Similarly, the ML-estimated electronic dielectric constant of KFe(MoO4)2 is 3.46.

In Cr2S2.8O0.2 (Pnma), ML-estimated ε_∞ is 10.6.

Specification: ML-estimated high-frequency dielectric constant of Ba2Co12Ni2O22, 6.2